Estimated by a model fitted to DFT

We ran surrogate DFT (r2SCAN) on C interstitial migration in tetragonal germanium(IV) oxide (space group P42/mnm) (rutile, net charge 0) and found that its migration barrier is 1.8 eV. We ran surrogate DFT (r2SCAN) on Au interstitial migration in rhombohedral lanthanum aluminium oxide (space group R-3c) (rhombohedral, singly positive) and found that its migration barrier is 1.16 eV. When Mg migration by the vacancy mechanism in ZrO2 (space group P42/nmc) (tetragonal, on Zr's site, paired with a vacancy of Zr, charge -6) is calculated with estimated DFT (r2SCAN), the migration barrier is 2.68 eV. We ran ML-DFT (r2SCAN) on Pt interstitial migration in orthorhombic disilicon dinitride oxide (space group Cmc21) (orthorhombic, doubly positive) and found that its migration barrier is 0.93 eV. When C-vacancy-assisted migration of C-site Cd in cubic carborundum (space group F-43m) (3C, net charge 0) is calculated with ML-predicted DFT (r2SCAN), the migration barrier is 5.77 eV. We ran ML-predicted DFT (r2SCAN) on Fe interstitial migration in tetragonal hafnium(IV) silicate (space group I41/amd) (zircon-type, doubly positive) and found that its migration barrier is 0.66 eV. We ran ML-predicted DFT (r2SCAN) on C interstitial migration in hexagonal aluminium nitride (space group P63mc) (wurtzite, net charge 0) and found that its migration barrier is 1.72 eV. When Fe interstitial migration in orthorhombic hafnium(IV) oxide (space group Pca21) (polar orthorhombic, net charge 0) is calculated with estimated DFT (r2SCAN), the migration barrier is 1.52 eV. When Pt interstitial migration in hexagonal tungsten(IV) selenide (space group P63/mmc) (bulk 2H, net charge 0) is calculated with ML-estimated DFT (r2SCAN), the migration barrier is 1.2 eV. When Cd-vacancy-assisted migration of Cd-site W in cubic cadmium(II) telluride (space group F-43m) (zinc-blende, singly negative) is calculated with ML-DFT (r2SCAN), the migration barrier is 1.66 eV. We ran surrogate DFT (r2SCAN) on As interstitial migration in cubic calcium difluoride (space group Fm-3m) (fluorite-type, singly positive) and found that its migration barrier is 1.16 eV. We ran ML-predicted DFT (r2SCAN) on Mo interstitial migration in hexagonal zinc monoxide (space group P63mc) (wurtzite, net charge +4) and found that its migration barrier is 1.36 eV. When Re interstitial migration in cubic SiGe (space group F-43m) (ordered zinc-blende, singly negative) is calculated with ML-predicted DFT (r2SCAN), the migration barrier is 1.39 eV.